Machine-learning estimates, not calculations

We ran ML-estimated HSE06 on a Be atom occupying a C lattice site paired with a Sn atom occupying a C lattice site in 4H-silicon carbide (remark: shallow levels aren't counted) and found that its transition level ε(-1/-2) measured from the VBM is 2.24 eV.
When a Li atom occupying a Hf lattice site paired with a Nb atom occupying a Hf lattice site in monoclinic hafnium oxide [P2_1/c] is calculated with estimated HSE06, the binding energy (neutral pair from neutral constituents, energy cost of separating the pair) is 3.09 eV.
When P_i migration in gallium nitride (GaN) (q=+5) is calculated with estimated r2SCAN, the migration barrier is 2.35 eV.